Approximate values from a learned model for possibly hypothetical materials (not calculations)

ML-r²SCAN+rVV10 with HSE06 band edges run on SnO2 (100) covered by HfW2 (110) (remark: this method failed a lab check) finished: barrier height ΦBn = -0.5 eV
ML-r²SCAN+rVV10 with HSE06 band edges run on CuGaSe2 (110) covered by IrO2 (110) (remark: this method failed a lab check) finished: barrier height ΦBn = 0.7 eV
ML-r²SCAN+rVV10 with HSE06 band edges run on Pa-3 PdAs2(110) on Fm-3m Na2Te(110) (remark: this method failed a lab check) finished: barrier height ΦBn = 1.2 eV
ML-r²SCAN+rVV10 with HSE06 band edges run on Bi2OS2 (001) covered by Au (111) (remark: this method failed a lab check) finished: barrier height ΦBn = -0.2 eV
ML-r²SCAN+rVV10 with HSE06 band edges run on TiS2 (0001) covered by LiPd (0001) (remark: this method failed a lab check) finished: barrier height ΦBn = 0.2 eV
ML-r²SCAN+rVV10 with HSE06 band edges run on SrGd2O4 (001) covered by Fe (110) (remark: this method failed a lab check; 4f levels left out) finished: barrier height ΦBn = 1.6 eV
ML-r²SCAN+rVV10 with HSE06 band edges run on AgAlS2 (101) covered by Hf3Ge (100) (remark: this method failed a lab check) finished: barrier height ΦBn = 1.0 eV
ML-r²SCAN+rVV10 with HSE06 band edges run on AgInS2 (101) covered by YPt3 (111) (remark: this method failed a lab check) finished: barrier height ΦBn = 0.2 eV
ML-r²SCAN+rVV10 with HSE06 band edges run on cubic CdSe (110) covered by Zr5Si3 (10-10) (remark: this method failed a lab check) finished: barrier height ΦBn = -0.3 eV
ML-r²SCAN+rVV10 with HSE06 band edges run on AgCuS (010) covered by TiN (100) (remark: this method failed a lab check) finished: barrier height ΦBn = 0.3 eV
ML-r²SCAN+rVV10 with HSE06 band edges run on AlSb (110) covered by Cr2AlC (0001) (remark: this method failed a lab check) finished: barrier height ΦBn = 0.8 eV
ML-r²SCAN+rVV10 with HSE06 band edges run on BaSnF6 (11-20) covered by NdCd (111) (remark: this method failed a lab check; 4f levels left out) finished: barrier height ΦBn = 0.4 eV
ML-r²SCAN+rVV10 with HSE06 band edges run on Al2TiO5 (010) covered by V2B3 (010) (remark: this method failed a lab check) finished: barrier height ΦBn = 0.7 eV
ML-r²SCAN+rVV10 with HSE06 band edges run on ZnGa2O4 (110) covered by ThIr5 (10-10) (remark: this method failed a lab check) finished: barrier height ΦBn = 0.6 eV
ML-r²SCAN+rVV10 with HSE06 band edges run on I4/m Ti5Te4(100) on Pn-3m Cu2O(110) (remark: this method failed a lab check) finished: barrier height ΦBn = 0.7 eV
ML-r²SCAN+rVV10 with HSE06 band edges run on Y2SiO5 (11-1) covered by Au (110) (remark: this method failed a lab check) finished: barrier height ΦBn = 3.4 eV
ML-r²SCAN+rVV10 with HSE06 band edges run on Sb2S3 (100) covered by Ta2Se3 (10-1) (remark: this method failed a lab check) finished: barrier height ΦBn = 0.5 eV
ML-r²SCAN+rVV10 with HSE06 band edges run on P-6m2 MoP(10-11) on F-43m ZnS(111)B, fit 2 (remark: this method failed a lab check) finished: barrier height ΦBn = 1.5 eV
ML-r²SCAN+rVV10 with HSE06 band edges run on LaAsTe (101) covered by Fe (111) (remark: this method failed a lab check) finished: barrier height ΦBn = 0.1 eV
ML-r²SCAN+rVV10 with HSE06 band edges run on Li2O (111) covered by ErAs (100) (remark: this method failed a lab check; 4f levels left out) finished: barrier height ΦBn = 3.9 eV
ML-r²SCAN+rVV10 with HSE06 band edges run on rhombohedral CuAlO2 (01-12) covered by Cu2GeTe3 (010) (remark: this method failed a lab check) finished: barrier height ΦBn = 1.9 eV
ML-r²SCAN+rVV10 with HSE06 band edges run on P63/mmc Hf(10-10) on R3m InGaZnO4(11-20) (remark: this method failed a lab check) finished: barrier height ΦBn = -0.2 eV
ML-r²SCAN+rVV10 with HSE06 band edges run on Fm-3m TaN(100) on I4/mmm XeF2(101) (remark: this method failed a lab check) finished: barrier height ΦBn = 1.2 eV
ML-r²SCAN+rVV10 with HSE06 band edges run on LiTaO3 (11-20) covered by HfIr3 (111) (remark: this method failed a lab check) finished: barrier height ΦBn = 1.5 eV